{"compound": "cubic Ti2CN", "space_group": "Fd-3m, #227", "method": "ML-DFT (r2SCAN)", "bulk modulus [GPa]": 280}